Estimates for ideal, clean interfaces

With surrogate r2SCAN+rVV10, we obtain for the Nb3Si2(110) (P4/mbm)/PtSn(10-11) (P6_3/mmc) interface a work of separation of 3.7 J/m². Calculations on the V2AlC(10-10) (P6_3/mmc)/Xe(111) (Fm-3m) interface with surrogate r2SCAN+rVV10 (remark: this method failed a lab check: work of separation) yield a work of separation of 0.1 J/m². With surrogate r2SCAN+rVV10, we obtain for Fm-3m Ni(111) on I41/amd TaBO4(100) (remark: this method failed a lab check: work of separation) a work of separation of 1.3 J/m². With surrogate r2SCAN+rVV10, we obtain for the BeO(0001)B (P6_3mc)/SrMnO3(111) (Pm-3m) interface a work of separation of 2 J/m². With surrogate r2SCAN+rVV10, we obtain for the CaHBr(001) (P4/nmm)/Cu2ZnGeTe4(001) (I-4) interface a work of separation of 0.2 J/m². With surrogate r2SCAN+rVV10, we obtain for the La3TaO7(110) (Cmcm)/KAgO(110) (I4/mmm) interface a work of separation of 0.9 J/m². Calculations on the IrGe(011) (Pnma)/Zn2PN3(100) (Cmc2_1) interface with surrogate r2SCAN+rVV10 (remark: this method failed a lab check: work of separation) yield a work of separation of 1.6 J/m². With surrogate r2SCAN+rVV10, we obtain for the BaSiO3(001) (P2_12_12_1)/BAs(110) (F-43m) interface a work of separation of 0.5 J/m². With surrogate r2SCAN+rVV10, we obtain for P63/mmc C(0001) on P63/mmc Zr3Al3C5(0001) a work of separation of 1 J/m². With surrogate r2SCAN+rVV10, we obtain for CaWO4(112) covered by Al(111) (remark: this method failed a lab check: a work of adhesion's change between two substrates) a work of separation of 0.6 J/m². With surrogate r2SCAN+rVV10, we obtain for the V2AlC(0001) (P6_3/mmc)/ScAlN2(100) (Pmc2_1) [wurtzite (11-20)] interface (remark: this method failed a lab check: work of separation) a work of separation of 3.9 J/m². Calculations on the Bi4Si3O12(100) (I-43d)/LiCl(100) (Fm-3m) interface with surrogate r2SCAN+rVV10 yield a work of separation of 0.5 J/m².